Estimated by a model fitted to DFT

ML-estimated HSE06 run on diamond, O substituting for C next to Te in place of one C atom (remark: shallow levels aren't counted) finished: 0/-1 level below the conduction band minimum = 1.28 eV